# Approximate values from a learned model (not simulated directly)

With ML-HSE06 + SOC, we obtain for the Al₀.₃₁₂₅Ga₀.₆₈₇₅As₀.₇₅P₀.₂₅–In₀.₅Al₀.₃₇₅Ga₀.₁₂₅P heterointerface on a (001) InP substrate a predicted energy gap of In₀.₅Al₀.₃₇₅Ga₀.₁₂₅P of 1.8 eV. With ML-HSE06 + SOC, we obtain for the GaAs₀.₁₂₅Sb₀.₈₇₅–Hg₀.₆₈₇₅Mg₀.₃₁₂₅S heterointerface on a (001) GaSb substrate a predicted energy gap of Hg₀.₆₈₇₅Mg₀.₃₁₂₅S of 0.9 eV. With ML-HSE06 + SOC, we obtain for the GaAs–Al₀.₄₃₇₅Ga₀.₅₆₂₅As₀.₁₂₅Sb₀.₈₇₅ heterointerface on a (001) GaSb substrate a predicted energy gap of Al₀.₄₃₇₅Ga₀.₅₆₂₅As₀.₁₂₅Sb₀.₈₇₅ of 1.1 eV. Calculations on Al0.5625Ga0.4375As0.4375P0.5625/In0.6875Ga0.3125P on InP(001) with ML-HSE06 + SOC yield a predicted energy gap of In₀.₆₈₇₅Ga₀.₃₁₂₅P of 1.3 eV.